Values estimated by a neural network for real and hypothetical materials.

We ran ML-r2SCAN on Cu alloyed with In (T = 450 K) and found that its free energy of segregation to grain boundaries is -0.6 eV.